This document contains no calculations or measurements, only machine-learned estimates of what each named method would give. Some random noise has been added.

[ML-predicted DFT-HSE06] The E_bind for neutral pair from neutral constituents (isolated defects minus complex) for Cu in an interstitial position next to vanadium in an interstitial position in 4H-carborundum is about 1.1 eV.
Using ML-predicted r2SCAN+rVV10, we find that the work of separation (relaxed separated slabs minus the joined interface, per unit area, with the impurity on its preferred side) for rutile-type TiO2(110) covered first with N at a coverage of 3/4 ML and then with Pd(001) (remark: this method failed a lab check: a work of adhesion's change between two substrates) is 0.4 J m⁻².
ML-predicted DFT-HSE06 predicts the association energy (positive if bound) for neutral defects for the Nb–N complex (Nb$_{La}$–N$_{i}$) in hexagonal lanthanum(III) oxide (P$\bar{3}$m1) to be 5.1 eV.
For a single Al atom replacing Si at the junction of Ti2Ga3 and Si(111) (remark: an idealized interface), the ML-predicted DFT-r2SCAN segregation energy (minimum dopant energy over interface sites minus its energy within the semiconductor) is about -1.52 eV.
The ML-predicted DFT-r2SCAN result for the interface segregation energy (referenced to the dopant inside the semiconductor, negative if the best interface site attracts it) of a single P atom replacing Si at the buried interface of Gd-covered Si(100) (remark: an idealized interface) is about -1.39 eV.
Within the ML-predicted r2SCAN+rVV10 approximation, the interfacial work of separation (both surfaces relaxed, impurity retained by the one that binds it more strongly) for a film of CuZn(110) on CoSi(110) with 0.61 ML of P at the interface (remark: this method has passed no lab check, and failed one on pairs that react) takes the value about 1.6 J m⁻².
For CoAl(110) deposited over 4.9 atoms/nm² of Mn on Mo-ended Mo3Si(001) (remark: this method has passed no lab check, and failed one on pairs that react), the ML-predicted r2SCAN+rVV10 interfacial work of separation (both surfaces relaxed, impurity retained by the one that binds it more strongly) is 4.2 J m⁻².
Within the ML-predicted DFT-r2SCAN approximation, the interfacial segregation energy for Na at an interstitial site at the interface between In (body-centred tetragonal) and Ge(110) (remark: an idealized interface) takes the value -1.4 eV.
The ML-predicted r2SCAN+rVV10 prediction for the work of separation (relaxed separated slabs minus the joined interface, per unit area, with the impurity on its preferred side) of the Pd(001)/SnO2(101) interface after the addition of 3.7 atoms/nm² of C (remark: this method failed a lab check: a work of adhesion's change between two substrates) is 1.6 J m⁻².
With ML-predicted DFT-HSE06, the Eb (neutral defects, positive = bound) for Ba on Ge's site next to interstitial N in diamond-cubic Ge (Fd-3m) is about 1.95 eV.
Next is an interstitial N atom attached to a complex of one vacancy and three Ga on adjoining lattice sites in elemental silicon, where ML-predicted DFT-HSE06 puts the interstitial detachment energy (cost of moving the added interstitial far from the cluster, all species neutral) at about 4.1 eV.
Estimated binding energy Eb for neutral pair from neutral constituents (positive means attraction) for Cl on Si's site next to Fe on Si's site in diamond cubic Si (Fd-3m) (ML-predicted DFT-HSE06): about 2.2 eV.
With exchange and correlation described by ML-predicted DFT-r2SCAN, the segregation energy (negative when the best interface site is more stable than a site inside the semiconductor) for interstitial Ru in the interfacial region of HfGe2/Ge(100) (remark: an idealized interface) is -2.57 eV.
Checked the ML-predicted DFT-HSE06 complex binding energy (neutral defects, > 0 is attractive) for a pair made of an interstitial Ag atom and a vacancy on the Si sublattice in zincblende Si<sub>0.5</sub>Ge<sub>0.5</sub> (alloy with ordered site occupancy) and got 3.4 eV.
The ML-predicted DFT-HSE06 result for the complex binding energy (neutral defects, isolated defects minus complex) of Ba on a lattice site neighboring Ag on a lattice site in α-germanium is about 1.38 eV.
